Surrogate-model predictions for real and hypothetical materials (not simulated directly).

AgAl(SeO4)2 in P2/c
functional: ML-DFT (r2SCAN)
maximum polar-mode LO frequency ω_LO: 985 1/cm

LiSbTe2 in I-42d, no. 122
functional: ML-r2SCAN+rVV10 and r2SCAN
maximum polar-mode LO frequency ω_LO: 315 1/cm

K6OSe2 in Cmce, no. 64
functional: ML-DFT (r2SCAN)
maximum polar-mode LO frequency ω_LO: 336 1/cm

Ga2SnTe2As2S4 in P1, no. 1
functional: ML-r2SCAN+rVV10 and r2SCAN
maximum polar-mode LO frequency ω_LO: 376 1/cm

GeAs2F12 in P-1, no. 2
functional: ML-r2SCAN+U+rVV10 and HSE06
maximum polar-mode LO frequency ω_LO: 801 1/cm

ordered BaSe0.75S0.25 in R-3, no. 148
functional: ML-r2SCAN+rVV10 and r2SCAN
maximum polar-mode LO frequency ω_LO: 218 1/cm

NiVO3 in P-1, no. 2
functional: ML-r2SCAN+U and HSE06
maximum polar-mode LO frequency ω_LO: 806 1/cm

Ba2CaZrH2O4 in P4/mmm
functional: ML-r2SCAN+rVV10 and r2SCAN
maximum polar-mode LO frequency ω_LO: 1177 1/cm